Surrogate-model predictions

* theta-Al2O3 (C2/m), B_Al-La_Al complex: ML-HSE06 binding energy (Fermi level at mid-gap) 0.54 eV
* silicon, Pd_Si substitution beside phosphorus replacing a silicon atom: ML-predicted HSE06 complex binding energy for total charge +1 0.54 eV
* wurtzite GaN, Al substituting for Ga paired with a single Sr atom replacing Ga at nearest-neighbour distance: ML-HSE06 reaction energy gain for Al_Ga(0) + Sr_Ga(0) → Al_Ga–Sr_Ga(0) 0.13 eV
* alpha-quartz SiO2 (P3221), nearest-neighbor pair of a Fe atom at an interstitial site and a B atom occupying a Si site: estimated HSE06 binding energy (positive if they attract) (B_Si(-1) + Fe_i(0) → B_Si–Fe_i(-1)) 0.31 eV
* ferroelectric orthorhombic hafnium dioxide, W-for-Hf substitution adjacent to vanadium in an interstitial position: ML-predicted HSE binding energy (positive if they attract) (W_Hf(-1) + vanadium_i(-1) → W_Hf–vanadium_i(-2)) 1.29 eV
* 4H-SiC (P63mc), substitutional B on the C sublattice next to a Cr interstitial: surrogate HSE06 binding energy for B_C(0) + Cr_i(+2) → B_C–Cr_i(+2) 1.62 eV
* monoclinic ZrO2, single Y atom replacing Zr adjacent to Ni at an interstitial site: ML-predicted HSE06 pair binding energy at total charge +2 0.83 eV
* MgO, interstitial vanadium atom complexed with lithium incorporated on the magnesium sublattice: estimated HSE06 pair binding energy (> 0 is attractive) for neutral pair from neutral constituents 6.07 eV